These calculated values have been blurred a little, so none is exact

{"compound": "β-Ga2O3", "system": "Be_Ga substitution next to a hydrogen interstitial", "method": "approximate HSE06", "association energy for Be_Ga(-1) + H_i(+1) → Be_Ga–H_i(0) [eV]": 0.84}
{"compound": "monoclinic HfO2", "system": "complex of Al substituting for Hf and a Li interstitial", "method": "approximate HSE06", "binding energy of the neutral pair [eV]": 5.69}
{"compound": "bulk hexagonal BN", "system": "complex of H at an interstitial site and an extra H atom between lattice sites at nearest-neighbour separation", "method": "approximate HSE06", "fixed-charge binding energy (q = 0) [eV]": 2.84}
{"compound": "bixbyite Y2O3", "system": "first-neighbour pair formed by the Si-on-Y substitution and substitutional N on the O site", "method": "approximate HSE06", "binding energy when E_F lies at mid-gap [eV]": 0.73}
{"compound": "quartz (SiO2)", "space_group": "P3221", "system": "B on Si's site next to interstitial F", "method": "approximate HSE06", "remark": "B_Si–F_i(-2) is lower with its parts further apart; B_Si–F_i can rearrange into a lower defect; F_i can rearrange into a lower defect", "equilibrium binding energy at the conduction band's bottom [eV]": -1.33}
{"compound": "4H-SiC", "space_group": "P63mc", "system": "Cl on C's site next to vanadium (V, which isn't a vacancy) on Si's site", "method": "approximate hybrid DFT (HSE06)", "E_bind for Cl_C[+2] + vanadium_Si[0] → (Cl_C-vanadium_Si)[+2] (energy released on pairing) [eV]": 2.1}
{"compound": "sapphire (Al2O3)", "system": "carbon at an oxygen site next to nitrogen in place of one oxygen atom", "method": "approximate HSE06", "ε(-1/-2) above the valence band maximum [eV]": 5.14}
{"compound": "wurtzite GaN", "system": "nearest-neighbor pair of Mg in place of one Ga atom and substitutional Li on the Ga sublattice", "method": "approximate HSE06", "transition level above valence band (-2/-3) [eV]": 2.27}
{"compound": "Si2N2O", "space_group": "Cmc21", "system": "+3 state of interstitially diffusing La, orthorhombic", "method": "approximate r2SCAN", "migration barrier (along [0 0 1]) [eV]": 1.34}
{"compound": "zinc-blende ZnTe", "system": "N_Te-N_Te pair", "method": "approximate HSE06", "remark": "a lower state of N_Te–N_Te(-1) may be missing", "binding energy, neutral complex from neutral partners [eV]": -0.81}
{"compound": "monoclinic ZrO2", "system": "interstitial F", "method": "approximate HSE06", "remark": "F_i(+1) can rearrange into a lower defect; the host may rearrange around F_i(0); F_i can rearrange into a lower defect", "+1/0 level relative to the VBM [eV]": 0.78}
{"compound": "zircon-type HfSiO4", "system": "complex of F at an O site and a missing Si atom", "method": "approximate HSE06", "remark": "the host may rearrange around F_O–v_Si(+2); a lower state of F_O–v_Si(+2) may be missing; F_O–v_Si can rearrange into a lower defect; v_Si(+2) can rearrange into a lower defect; the host may rearrange around v_Si(+2); v_Si can rearrange into a lower defect", "binding energy when E_F lies at the valence band's top [eV]": 3.23}